Output of a DFT surrogate.

We ran ML-r2SCAN+U on Ru₆SnCeSe₁₆ (Cmmm, orthorhombic) and found that its shear modulus is 58 GPa.
We ran ML-PBE0 on C₁₆H₁₆CaO₅S (Cc, monoclinic) and found that its formation energy is -0.4 eV/atom.
We ran ML-r²SCAN on InCuAgNi (F-43m, cubic) and found that its plasma frequency is 7.6 eV.
We ran ML-r²SCAN on a (011)-oriented surface of HfScBeLuO₆ (P-1, triclinic) and found that its ionization energy is 6.3 eV.
We ran ML-r²SCAN on K2SrNb6F18 (R-3) and found that its mean electron effective mass is 32 m_e.
When a (110)-oriented surface of PdRhTiMg (F-43m, cubic) is calculated with ML-r²SCAN, the surface energy is 1.5 J/m2.
We ran ML-r2SCAN+rVV10 on MgAlSiN3 (Cc) and found that its bulk modulus is 195 GPa.
We ran ML-r²SCAN on Ni₆₇Zr₁₄B₁₉ metallic glass (remark: a learned potential made the glass) and found that its formation energy is -0.3 eV/atom.
We ran ML-r²SCAN on the interchange of one Nb atom and one Zr atom in Au₄Nb₂Zr (I4/mmm, tetragonal) (charge: 0) and found that its energy to exchange two nearby atoms is 0.4 eV.
When the (01-15) surface of LiRhSe2 (R-3m) is calculated with ML-r²SCAN, the surface energy is 0.6 J/m2.
We ran ML-r²SCAN on largely disordered Ca3Mo on amorphous HfO2 (remark: a learned potential made the glass) and found that its unrelaxed work of separation is 3.4 J/m².
We ran ML-r2SCAN+rVV10 on a-(In₂O₃)₀.₃₉₉(SnO₂)₀.₃₂₂(SiO₂)₀.₁₅₄(MgO)₀.₁₂₆ (remark: a learned potential made the glass) and found that its density is 6.1 g/cm³.
We ran ML-HSE on the (001) surface of Ba4Sr6Sn5O20 (I4/mmm) (from the bulk band edges) and found that its ionization energy is 4.8 eV.
We ran ML-r2SCAN+rVV10 with HSE06 band edges on ML Sb₂Te₃ contacted by Zn(10-10) (remark: this method failed a lab check) and found that its electron barrier is -0.1 eV.
We ran ML-r2SCAN+rVV10 on a (101)-oriented surface of ZrONH (Pnma, orthorhombic) and found that its ionization energy is 5.2 eV.
We ran ML-r²SCAN on V₂Mg₅HfO₁₀ (Cm, monoclinic) and found that its static dielectric constant is 14.